These calculated values have been blurred a little, so none is exact.

The short answer is that the approximate r2SCAN+rVV10 with HSE06 band edges band offset VBM(bottom layer) − VBM(top layer) for the Mo0.5W0.5S2/ZrSeS vdW heterojunction (remark: this method failed a lab check: barrier for holes) is about -0.18 eV.
When the Bi2Te3/Sb2Te3 vdW heterojunction (remark: this method failed a lab check: barrier for holes) is treated with approximate r2SCAN+rVV10 with HSE06 band edges, the band offset VBM(bottom layer) − VBM(top layer) is 0.69 eV.
In the case of the HfS2/ZrS2 vdW heterojunction (remark: this method failed a lab check: barrier for holes), the band offset VBM(bottom layer) − VBM(top layer) from approximate r2SCAN+rVV10 with HSE06 band edges is -0.3 eV.
The approximate r2SCAN+rVV10 with HSE06 band edges prediction for the band offset VBM(bottom layer) − VBM(top layer) of the SbI3/GaSe vdW heterojunction (remark: this method failed a lab check: barrier for holes) is -0.13 eV.
According to approximate r2SCAN+rVV10 with HSE06 band edges, the band offset VBM(bottom layer) − VBM(top layer) for LaOI on ZrSeS (remark: this method failed a lab check: barrier for holes) equals about 0.28 eV.
Note on the WTeSe/BiOBr vdW heterojunction (remark: this method failed a lab check: barrier for holes): band offset VBM(bottom layer) − VBM(top layer) with approximate r2SCAN+rVV10 with HSE06 band edges is about -2.31 eV.
